A fitted model's guesses for possibly hypothetical materials (not calculations):

ML-r2SCAN run on K2Ti(OH)6(3-2-12) in R-3, no. 148 finished: E_surf = 0.29 J/m^2
ML-r²SCAN+rVV10 run on Sr7CuIr16O48(001) in C2, no. 5 finished: workfunction = 4.63 eV